monoclinic Er2 O1 Se2 (space group No. 14)
functional: ML-r2SCAN
effective mass (holes): 0.77 m_0

rhombohedral trinickel diselenide (Ni₃Se₂) (space group No. 155), (101̄1) surface plane
functional: ML-r2SCAN
energy of adsorption of H₂O (r²SCAN meta-GGA): -0.55 eV

Hf3Au on amorphous HfO2
functional: ML-r2SCAN
remark: a learned potential made the glass; this method failed a lab check
gate electrode EWF: 3.49 eV

Tl(0001) on top of NbN(001) (rock salt type)
functional: ML-r2SCAN+rVV10
remark: this method failed a lab check
ideal work of separation: 1.01 J m⁻²

triclinic O8 S2 Sr1 Tl1 (space group No. 2)
functional: ML-r2SCAN
conduction-band effective mass: 4.7 m_0

P-3m1 SnS2(0001) on P-3m1 Er2O2Se(0001), fit 3
functional: ML-r2SCAN+rVV10 with HSE06 band edges
remark: 4f levels left out
barrier height for holes going from SnS₂ to Er₂O₂Se: -2.01 eV

orthorhombic Bi3 Nb1 O12 Ta2 (space group No. 63)
functional: ML-r2SCAN
α_V/3 at 300 K: 7.9 ppm/K

PbSnO₃/PbZrO₃ heterojunction, (001) orientation, at the in-plane lattice constant of LaInO₃
functional: an ML model of a dielectric-dependent hybrid + SOC
remark: this method failed a lab check
barrier height for electrons going from PbSnO₃ to PbZrO₃: 0.81 eV

orthorhombic K2 Ni1 Te2(0 1 3) surface (space group No. 71), from the bulk band edges
functional: ML-HSE06
E_vac − E_VBM: 4.26 eV

monoclinic silver metavanadate (AgVO₃) (space group No. 8), Fe_V center
functional: ML-r2SCAN with HSE06 band edges
remark: further charges may be stable
acceptor level (0/1-) above E_v: 1.30 eV

Sr2ZnCoO4 (space group Pbca)
functional: ML-r2SCAN+U
remark: without LO-TO splitting
highest phonon wavenumber at q = 0 (without LO–TO splitting): 641 cm^-1

a-Co₈Fe₄₈Ta₃Zr₄₁
functional: ML-r2SCAN
remark: a learned potential made the glass; the modulus is about 15% above a fully relaxed glass's
elastic modulus (E): 93 GPa